Surrogate-model predictions

| Crystal | Theory | Remark | Work of separation [J/m²] |
|---|---|---|---|
| NbGa₃ (001)/FeRh (100) interface | ML-r²SCAN+rVV10 | - | 3.59 |
| YMg (110)/ZrGe₂ (010) interface | ML-r²SCAN+rVV10 | - | 2.92 |
| Fd-3m Si(111) on P-3m1 Mg3Sb2(0001) | ML-r²SCAN+rVV10 | - | 1.52 |
| TaNi₂ (110)/YMg (110) interface | ML-r²SCAN+rVV10 | - | 3.12 |
| P21/m Ta2Se3(10-1) on Cmcm CsCuO(100) | ML-r²SCAN+rVV10 | this method failed a lab check: work of separation | 0.46 |
| Ru₅Si₃ (010)/LaRh (010) interface | ML-r²SCAN+rVV10 | - | 3.16 |
| P4/nmm LaOCl(001) on P212121 KAs(001) | ML-r²SCAN+rVV10 | - | 0.28 |
| hexagonal Co (101̄1)/RbAlF₄ (001) interface | ML-r²SCAN+rVV10 | this method failed a lab check: work of separation | 0.17 |